At the ML-DFT-r2SCAN level, thallium terbium telluride (TlTbTe4) [No. 125] (remark: 4f levels left out) shows an estimated energy band gap of 0.32 eV.